Surrogate-model predictions

formula, system, functional, remark, (3+/2+) charge transition level above the VBM [eV]
m-HfO2, complex formed by a selenium atom occupying an oxygen lattice site and a vanadium interstitial, surrogate HSE06, shallow levels aren't counted, 2.55